Surrogate-model predictions

compound & method & work of separation [J m-2] \\
\hline
TbHg (100) (Pm$\bar{3}$m)/PrCd (100) (Pm$\bar{3}$m) stack & ML-r²SCAN+rVV10 & 2.59 \\